- Mn3Co2Ru [I4/mmm], neutral Co vacancy, Co-rich: ML-DFT (r2SCAN) formation enthalpy 1.9 eV
- ScZr2Pd [I4/mmm, No. 139], neutral Zr vacancy (V_Zr), Zr-rich conditions: ML-DFT (r2SCAN) formation enthalpy 2.1 eV
- Na2HfGeTe4 [P2/m, No. 10], neutral Te vacancy (V_Te), Te-rich conditions: ML-DFT (r2SCAN) formation enthalpy 2.5 eV
- SrYMgTaO6 [P-1], neutral Y vacancy, Y-rich: ML-DFT (r2SCAN) formation enthalpy 13.6 eV